Estimates, from a fitted model

ML-estimated bandgap [eV]
BaI3Li [Pm-3m]: 4.94
BaIn0.25NiO5Y1.75: 2.41
Mn4SrP4O19: 1.91
SnK2As2Se9: 1.62
EuRbCs2Cl6: 3.10
Zr2S0.9Se0.1N2: 2.78
Hg0.01Ga0.99P0.99S0.01: 2.24
EuZn1.9Cd0.1Sb2: 0.45